compound; space group; case; method; remark; result
C20H18FeO; P21, monoclinic; -; ML-r2SCAN+rVV10; -; electron band mass 8.7 m_0
InSi2Sb(001) surface; P21, monoclinic; -; ML-r²SCAN; -; ionization potential (IP) 4.70 eV
YPtSi; Imm2, orthorhombic; -; ML-r²SCAN; -; bulk elastic modulus 136 GPa
Ca6SnO8; Fm-3m, cubic; fluorine atom occupying an oxygen lattice site (FO); ML-HSE06; further charges may be stable; (+1/0) CTL above the VBM 4.49 eV
KCuCl4; P21/c; (001) surface; ML-r2SCAN+rVV10; -; ionization potential (IP) 7.39 eV
Cs2CdTiS4; Fddd; -; ML-r2SCAN and r2SCAN+rVV10; -; static dielectric constant κ 7.4
CaCo2Ni2Sn(111) surface; F-43m, cubic; -; ML-RPBE; -; O adsorption energy (RPBE) -0.90 eV
Ni on BP(110); -; -; ML-r²SCAN; -; interface energy per unit area 1.25 J m-2
Zn3BeSe4; P-43m, cubic; cobalt atom occupying a zinc lattice site (CoZn); an ML model of the study of a defect (r2SCAN, against HSE06's band edges, with one trapped carrier's self-interaction removed); further charges may be stable; defect formation energy at mid-gap under the most favorable growth conditions 0.15 eV
Pd3P on Si(110), with segregated Ga; -; -; ML-r2SCAN with HSE06 band edges; this method failed a lab check; Schottky barrier to the conduction band 0.62 eV
KYS2; R-3m, rhombohedral; -; ML-r2SCAN and r2SCAN+rVV10; -; static dielectric constant κ 10.7
Y2Cu5Bi; R-3m, rhombohedral; -; ML-r²SCAN; -; shear elastic modulus 27.3 GPa
perovskite sodium trifluoromanganate(014) surface; -; from the bulk band edges; ML-r2SCAN+U; -; ionization potential (IP) 5.90 eV
Sr3CaMg15ZnRh3; P-3m1, trigonal; -; ML-r²SCAN; -; plasma energy 3.69 eV
EuRu2Ge2; I4/mmm; -; ML-HSE06; -; estimated band gap 0.00 eV
413 MAX phase AlTi4N3(0001) deposited on orthorhombic PdS2(001); -; -; ML-r2SCAN+rVV10 with HSE06 band edges; this method failed a lab check; Schottky barrier to the conduction band 0.37 eV